# A fitted model's guesses

With ML-r2SCAN+rVV10 with HSE06 band edges, we obtain for rhombohedral arsenic(0001) deposited on rhombohedral Ag$_{3}$AsSe$_{3}$(11$\bar{2}$0) (remark: this method failed a lab check) a hole barrier of 0.3 eV.

Calculations on monoclinic Pt$_{3}$Si(10$\bar{1}$) deposited on hexagonal aluminum nitride (10$\bar{1}$0) with ML-r2SCAN+rVV10 with HSE06 band edges (remark: this method failed a lab check) yield a hole barrier of 2.4 eV.

Calculations on cubic lanthanum monosulfide (100) deposited on chalcopyrite magnesium germanium arsenide (001) with ML-r2SCAN+rVV10 with HSE06 band edges (remark: this method failed a lab check) yield a hole barrier of 0.7 eV.

With ML-r2SCAN+rVV10 with HSE06 band edges, we obtain for trigonal discandium carbide (0001) deposited on cubic ruthenium ditelluride (100) (remark: this method failed a lab check) a hole barrier of 1.2 eV.

With ML-r2SCAN+rVV10 with HSE06 band edges, we obtain for cubic zirconium nitride (100) deposited on rhombohedral LiRhO$_{2}$(0001) (remark: this method failed a lab check) a hole barrier of 2.7 eV.

Calculations on P6/mmm MgB2(10-10) on P-62m CaAgP(10-10) with ML-r2SCAN+rVV10 with HSE06 band edges (remark: this method failed a lab check) yield a hole barrier of 0.0 eV.

With ML-r2SCAN+rVV10 with HSE06 band edges, we obtain for P6/mmm LaZn5(0001) on P-31m Li2ZrF6(10-11) (remark: this method failed a lab check) a hole barrier of 7.8 eV.

Calculations on hexagonal tantalum disulfide (0001) deposited on calcium silicon nitride (100) [Pna2$_{1}$] with ML-r2SCAN+rVV10 with HSE06 band edges (remark: this method failed a lab check) yield a hole barrier of 1.1 eV.

With ML-r2SCAN+rVV10 with HSE06 band edges, we obtain for Fm-3m LaMg3(111) on I4/mmm Ba2HfS4(110) (remark: this method failed a lab check) a hole barrier of 2.3 eV.

With ML-r2SCAN+rVV10 with HSE06 band edges, we obtain for rhombohedral antimony(0001) deposited on orthorhombic perovskite barium titanate (100) (remark: this method failed a lab check) a hole barrier of 2.7 eV.

Calculations on Pm-3m ScAl3(100) on R-3m CuGaO2(01-12) with ML-r2SCAN+rVV10 with HSE06 band edges (remark: this method failed a lab check) yield a hole barrier of 1.8 eV.

Calculations on body-centered cubic molybdenum(110) deposited on cubic beryllium sulfide (110) with ML-r2SCAN+rVV10 with HSE06 band edges (remark: this method failed a lab check) yield a hole barrier of 2.8 eV.